According to an ML model of a learned potential, amorphous silicon-antimony-tellurium (5 at.% Si, 8 at.% Sb and 87 at.% Te) has a mass per unit volume of 5.72 g/cm3.